These calculated values have been blurred a little, so none is exact

We ran approximate DFT-HSE06 on Na on Zn's site next to interstitial Zn in wurtzite ZnO in P63mc (remark: Na_Zn–Zn_i(+1) has rearranged away from the named sites; a level of Na_Zn may be missing) and found that its pair binding energy (> 0 is attractive) for Fermi energy at the valence band edge is 2.13 eV.
We ran approximate DFT-HSE06 on a Ga-on-Zn antisite adjacent to the H interstitial in InGaZnO4 in No. 10 (long-range-ordered alloy) and found that its pair binding energy (> 0 is attractive) for neutral pair from neutral constituents is -0.24 eV.